- Pd2TaSe4 (space group Pnma, #62): ML-r2SCAN+rVV10 E_f -0.56 eV atom⁻¹
- V5Cr (space group Cmmm), V migration by the vacancy mechanism, path: the easiest: ML-r2SCAN on a learned potential's paths migration barrier 0.61 eV